# Neural-network predictions

We ran ML-r2SCAN and r2SCAN+rVV10 on Ga2SnGeTe4 (R3m) and found that its low-frequency dielectric constant is 37.7.
We ran ML-r2SCAN+rVV10 on Ga2PdZr (P4/mmm) and found that its bulk modulus K is 138 GPa.
We ran ML-r2SCAN+rVV10 with HSE06 band edges on an orthorhombic SrCO3(001)/zinc-blende ZnTe(110) heterostructure and found that its barrier height for holes going from the film to the substrate is -1.79 eV.
When the Mg_Nb–Nb_Mg double antisite in MgNb2O6 (P42/mnm) (charge: 0) is calculated with ML-r2SCAN+U, the close anti-site pair energy is 0.47 eV.
When the La2SiO5(−101) (X1 oxyorthosilicate structure)/Au(111) interface is calculated with ML-r2SCAN+rVV10 (remark: this method failed a lab check), the interfacial work of separation is 0.73 J m⁻².
When antifluorite Ir2P(100) deposited on trigonal Pd3P2S8(0001) is calculated with ML-r2SCAN+rVV10 (remark: this method failed a lab check), the interfacial work of separation is 2.08 J m⁻².
When Ca on As's site in RbCaAsO4 (Cmcm) (in the growth that favours it most) is calculated with ML-r2SCAN with HSE06 band edges (remark: further charges may be stable), the formation energy ΔEf with the Fermi level at the center of the bandgap is 4.33 eV.
When the Pt(111)/ML SnSe contact is calculated with ML-r2SCAN+rVV10, the Wad (unrelaxed) is 1.91 J m⁻².
We ran ML-r2SCAN on Fe2Ga2La3Nd3S14 (P63) (temperature: 300) and found that its isotope-pure κph at room temperature, averaged over directions (BTE, r2SCAN) is 0.82 W m-1 K-1.
We ran ML-HSE06 on a molybdenum atom occupying a sulfur lattice site (Mo_{S}) in ordered ZnSe0.25S0.75 (P-43m) (remark: further charges may be stable) and found that its (1+/0) CTL above the VBM is 1.27 eV.
We ran ML-HSE06 on AgCl5CsY (C2/c) and found that its estimated band gap is 4.91 eV.
We ran ML-r2SCAN on CrLiO6P (R-3) and found that its hole effective mass mh* is 5.8 m₀.
We ran ML-r2SCAN on O6SeSr3 (P21/c) and found that its bulk modulus K is 116 GPa.
We ran ML-r2SCAN on the (10-13) surface of VTe2 (P-3m1) and found that its electron work function is 5.02 eV.
We ran ML-r2SCAN on Hf3Si4Y (Pm) and found that its ρ(300 K) is 31.8 μΩ-cm.
When glassy Nb58N25B17 is calculated with ML-r2SCAN (remark: a learned potential made the glass; the modulus is about 15% above a fully relaxed glass's), the elastic modulus (E) is 225 GPa.